A fitted model's guesses for known or invented materials (not calculations).

[ML-r2SCAN meta-GGA] Co-Ag-Zn compound Co4Ag3Zn [Pmm2]: reflectance (650 nm) = 66.4 %
[ML-r2SCAN meta-GGA] Sc2NbCo [Fm-3m]: reflectance (650 nm) = 55.6 %
[ML-r2SCAN meta-GGA] palladium platinum telluride (PdPt2Te3) [P63/mmc]: reflectance (650 nm) = 67.8 %
[ML-r2SCAN meta-GGA] Sc-Zn-Fe-Ir compound Sc6Zn2FeIr7 [P3m1]: reflectance (650 nm) = 57.9 %
[ML-r2SCAN meta-GGA] ScInGa [Cmcm]: reflectance (650 nm) = 59.7 %
[ML-r2SCAN meta-GGA] Mn-Mo compound MnMo [Pm-3m]: reflectance (650 nm) = 59.3 %
[ML-r2SCAN meta-GGA] Sc6Ga2CuSiNi2 [P-6m2]: reflectance (650 nm) = 50.8 %
[ML-r2SCAN meta-GGA] Mg-Hf-Pt compound MgHfPt [Pnma]: reflectance (650 nm) = 52.9 %
[ML-r2SCAN meta-GGA] Mg-Ag-Cu compound MgAg12Cu3 [P-6m2]: reflectance (650 nm) = 92.6 %
[ML-r2SCAN meta-GGA] Y-Mg-In compound YMg3In2 [Immm]: reflectance (650 nm) = 63.8 %
[ML-r2SCAN meta-GGA] In-Zr compound In5Zr2 [Ibam]: reflectance (650 nm) = 58.3 %
[ML-r2SCAN+rVV10] Sr2InS [Cmcm]: reflectance (650 nm) = 44.3 %
[ML-r2SCAN meta-GGA] Sr6SbS8 [Fm-3m]: reflectance (650 nm) = 15.5 %
[ML-r2SCAN meta-GGA] LaMgSSi2 [I-4m2]: reflectance (650 nm) = 44.2 %
[ML-r2SCAN meta-GGA] Ca3Pd4Mg4 [I-43m]: reflectance (650 nm) = 73.9 %
[ML-r2SCAN meta-GGA] Ca-Mg-Zn compound Ca3MgZn3 [C2/m]: reflectance (650 nm) = 75.9 %
[ML-r2SCAN meta-GGA] NbMo6S8 [P1]: reflectance (650 nm) = 43.9 %
[ML-r2SCAN meta-GGA] Y3Pt4Al7 [C2/m]: reflectance (650 nm) = 62.5 %
[ML-r2SCAN meta-GGA] lanthanum silicide (La3Si5) [Cmcm]: reflectance (650 nm) = 50.6 %
[ML-r2SCAN meta-GGA] Yb2Zn5In [Cmcm]: reflectance (650 nm) = 67.4 %
[ML-r2SCAN meta-GGA] Ba-La-Au-Ga compound BaLaAu5Ga2 [I4mm]: reflectance (650 nm) = 61.4 %
[ML-r2SCAN meta-GGA] Zr-Mn-Ir-In compound ZrMnIrIn [F-43m]: reflectance (650 nm) = 44.6 %
[ML-r2SCAN meta-GGA] Ta12Ir4S21O3 [Pm]: reflectance (650 nm) = 34.9 %
[ML-r2SCAN+rVV10] In12Sn3Sb [P4/mmm]: reflectance (650 nm) = 84.8 %
[ML-r2SCAN meta-GGA] La-Pd-Bi compound LaPd9Bi2 [P4/mmm]: reflectance (650 nm) = 58.7 %
[ML-r2SCAN meta-GGA] S2MgGe3As4 [P-4m2]: reflectance (650 nm) = 33.3 %
[ML-r2SCAN meta-GGA] Zn4Ga5Cu6Ni3Pd2 [P321]: reflectance (650 nm) = 61.9 %
[ML-r2SCAN meta-GGA] ScFe4P12 [Im-3]: reflectance (650 nm) = 45.8 %
[ML-r2SCAN meta-GGA] MnFe6Ir6Ru3 [P3121]: reflectance (650 nm) = 67.0 %
[ML-r2SCAN meta-GGA] Sr-Re-Ba-Sn compound Sr2Re3BaSn4 [P-4m2]: reflectance (650 nm) = 45.8 %
[ML-r2SCAN meta-GGA] TaC4Ir5 [P4/mmm]: reflectance (650 nm) = 52.7 %
[ML-r2SCAN meta-GGA] Sc-Co-Fe-Al compound ScCoFeAl [F-43m]: reflectance (650 nm) = 55.4 %